Provenance: each value below was estimated by a machine-learned model emulating the named method, and none was calculated or measured. Some random noise has been added.

Here the interfacial work of separation (both surfaces relaxed, impurity retained by the one that binds it more strongly) for Ir(111)/K2NiF4-structured Sr₂TiO₄(001) with 1.1e15 atoms/cm² of Cl between film and substrate (remark: not checked against measurements) is given by ML-DFT (r2SCAN) as about 0.5 J/m^2.
Q: What is the ML-r²SCAN+rVV10 relaxed work of separation for a film of Co(0001) on B-type pentoxide-structured Ta₂O₅(100) with H at a coverage of 2/3 ML at the interface (remark: this method failed a lab check: a work of adhesion's change between two substrates)? A: about 0.1 J/m^2.
At the ML-r²SCAN+rVV10 level, the relaxed work of separation for the Cr(110)/Ti-ended Mn5Si3-structured Ti₅Si₃(0001) interface with 4.9 atoms of B per square nanometre (remark: this method has passed no lab check, and failed one on pairs that react) is about 3.19 J/m^2.
ML-r²SCAN+rVV10 puts the relaxed work of adhesion for TiAl(101) on fluorite-structured CaF₂(111) with 9.8e14 atoms/cm² of S trapped beneath the film (remark: this method failed a lab check: a work of adhesion's change between two substrates) at 0.6 J/m^2.
For a system consisting of TiAl(101) on olivine-structured BeAl₂O₄(101) with Al at a dose of 4.4e14 cm^-2 between them (remark: not checked against measurements), the ML-DFT (r2SCAN) work of adhesion (energy per area to part the interface into relaxed surfaces, leaving the impurity where the energy is lower) is 1.4 J/m^2.
